Estimates from a network trained on simulations for real and hypothetical materials (not calculations)

Sc6IrAu5 (Cmmm) by ML-r2SCAN => modulus of elasticity in shear 40.9 GPa
Y₂₃ScCo₃S₂₁ (P1, No. 1) by ML-r2SCAN => heat of formation -2.00 eV/atom
SrSnO₃/KTaO₃ heterojunction (substrate: BaTiO₃(001)) by an ML model of a dielectric-dependent hybrid+SOC (remark: this method failed a lab check) => conduction band discontinuity ΔEc (positive if higher in KTaO₃) -0.29 eV
C₄H₂NiN₂S₂ (C2/c, No. 15) by ML-r²SCAN+rVV10 => mh* 3.4 m_0
aluminum hafnium oxynitride glass (Hf/(Al+Hf) = 0.11, N/(N+O) = 0.5) by ML-r2SCAN (remark: a learned potential made the glass) => DC dielectric constant 11.0
bilayer ThSnS4 by ML-r²SCAN+rVV10 (remark: this method failed a lab check) => separation energy per unit area 0.282 J m⁻²
ZrNi₂Si₂ contact to AlP(001) by ML-r2SCAN => interface energy 1.04 J m⁻²
R-3m Bi4Se3(0001) on Pm-3m RbCaF3(110) by ML-r²SCAN+rVV10 with HSE06 band edges (remark: this method failed a lab check) => n-type barrier height 3.59 eV